| Compound | Space group | Case | Theory | Remark | Result |
|---|---|---|---|---|---|
| (10-14)-oriented Sr2Po surface | R-3m, rhombohedral | - | ML-r²SCAN | - | electron work function 2.48 eV |
| Tb4Hf3C6N16 | Cm | (110) surface, from the bulk band edges | ML-r²SCAN | 4f levels left out | ionization potential 5.98 eV |
| MgS/Cd0.25Mg0.75S0.4375Se0.5625 interface grown on ZnSe0.75Te0.25(110) | - | - | ML-HSE06 + SOC | this method failed a lab check | ΔEc (Cd0.25Mg0.75S0.4375Se0.5625 relative to MgS) -0.47 eV |
| K3GdP2O6 | Pna21 | at 300 K | ML-r²SCAN | - | isotope-pure lattice thermal conductivity (LTC) 0.73 W/m·K |
| K2Zr2Sc2CO10 | P21, monoclinic | - | ML-r²SCAN | - | mean linear CTE at 300 K 9.2 ppm/°C |
| film of cubic Ca2Ta2O7 (110) on BaPdF6 (10-11) [R-3] | - | - | ML-r²SCAN+rVV10 | this method failed a lab check | work of separation W_sep 0.90 J/m2 |
| Sc2CuVO6 | P21/m, monoclinic | - | ML-r²SCAN+U | - | average electron effective mass 3.8 m0 |
| amorphous Ge9Ag7In31Se53 | - | - | ML-r²SCAN with HSE06's shift | a learned potential made the glass; this method failed a lab check | predicted optical band gap (Tauc) 0.96 eV |
| Hg0.125Zn0.875Te/In0.0625Al0.9375As0.375Sb0.625 on GaSb(001) | - | - | ML-HSE06 + SOC | this method failed a lab check | ΔEv (Hg0.125Zn0.875Te relative to In0.0625Al0.9375As0.375Sb0.625) -0.13 eV |
| Ta2Cu(SO4)2(TeO3)2 | P-1, triclinic | - | ML-r²SCAN and HSE06 | - | high-frequency dielectric constant 3.52 |
| SiGe (001) covered by TaRh3 | - | - | ML-r²SCAN | - | specific interfacial energy -0.25 J/m2 |
| Y2Pt4GaSb3 | P-4m2, tetragonal | - | ML-r²SCAN | - | predicted electronic band gap 0.00 eV |
| AlAs1−xPx (x = 0.9375)/Al0.25Ga0.75As0.25P0.75 interface grown on GaAs0.3125P0.6875(001) | - | - | ML-HSE06 + SOC | this method failed a lab check | ΔEv (AlAs0.0625P0.9375 relative to Al0.25Ga0.75As0.25P0.75) -0.56 eV |
| tetragonal ZnSnSb2 (110) with a cubic LaPd3 (111) overlayer | - | - | ML-r²SCAN+rVV10 with HSE06 band edges | this method failed a lab check | Schottky barrier height for electrons 0.30 eV |
| TaO2.042N0.305 glass | - | - | ML-r²SCAN+rVV10 | a learned potential made the glass | Young's modulus E 107 GPa |
| PbSnO3/LaAlxY1−xO3 (x = 0.5) interface grown on SrTiO3(001) | - | - | an ML model of a dielectric-dependent hybrid + SOC | this method failed a lab check | ΔEv (PbSnO3 relative to LaAl0.5Y0.5O3) 0.68 eV |
| bilayer RuOBr2 | - | - | ML-r²SCAN+rVV10 | this method failed a lab check | ideal work of separation 0.276 J/m2 |
| YW2MoO8 | P2/c | (010) surface, from the bulk band edges | ML-HSE06 | - | ionization potential 5.17 eV |
| Sr9Cu2Zn4O14 | C2/m | - | ML-HSE06 | - | high-frequency dielectric constant 3.60 |
| (0001)-oriented Sc3WO6 surface | R-3, rhombohedral | - | ML-r²SCAN+U+rVV10 | - | ionization potential 4.23 eV |
| (100)-oriented Co2Mg3Ge surface | Fd-3m, cubic | - | an ML model of the study of adsorption in HSE06 (starting from r²SCAN's structures) | - | HSE06 adsorption energy of H -0.72 eV |
| Cs2LiMoF6 | Fm-3m, cubic | - | ML-HSE06 | - | high-frequency dielectric constant 2.41 |
| film of hexagonal Ru (10-10) on orthorhombic NdGaO3 (001) | - | - | ML-r²SCAN+rVV10 | this method failed a lab check | work of separation W_sep 2.12 J/m2 |
| PbSnO3/BaxPb1−xTiO3 (x = 0.5) interface grown on NdScO3(001) | - | - | an ML model of a dielectric-dependent hybrid + SOC | this method failed a lab check | ΔEc (Ba0.5Pb0.5TiO3 relative to PbSnO3) -0.28 eV |
| C18H18SiSn | P-1, triclinic | - | ML-r²SCAN | - | mean linear CTE at 300 K 24.7 ppm/°C |
| amorphous Ge66Se34 | - | - | ML-HSE06 | a learned potential made the glass | predicted bandgap without tail states 1.55 eV |
| Ti3CO | C2/c | - | ML-r²SCAN | - | intraband plasma frequency 2.61 eV |
| Y3ZrN4 | Cmmm, orthorhombic | - | ML-r²SCAN+rVV10 | - | enthalpy of formation -2.06 eV atom⁻¹ |
| Si0.68Al0.32O0.92N0.613 glass | - | - | ML-HSE06 | a learned potential made the glass | predicted bandgap with tail states 4.54 eV |
| ZrAl2N2 | R-3m, rhombohedral | - | ML-r²SCAN | - | predicted electronic band gap 0.00 eV |
| MgPdZn2 | Fm-3m, cubic | - | ML-r²SCAN | - | elastic shear modulus 34.4 GPa |
| Ni3IrOs8Pd4 | Fm-3m, cubic | - | ML-r²SCAN | - | enthalpy of formation 0.20 eV atom⁻¹ |